Surrogate-model predictions

estimated r²SCAN+rVV10 gives the Tl(0001)/HfO2(100) (polar orthorhombic hafnia type) interface (remark: this method failed a lab check: a work of adhesion's change between two substrates) an ideal work of separation of 0.54 J m⁻². estimated r²SCAN+rVV10 predicts that R-3m As(0001) on Fm-3m Co2FeAl(110) has an ideal work of separation of 1.63 J m⁻². estimated r²SCAN+rVV10 predicts that Pd2B(101) (Pnnm) on an YTaO4(001) (P2/c) substrate (remark: this method failed a lab check: work of separation) has an ideal work of separation of 1.14 J m⁻². estimated r²SCAN+rVV10 gives F-43m GaP(110) on Pna21 ZnGeN2(010) an ideal work of separation of 1.77 J m⁻².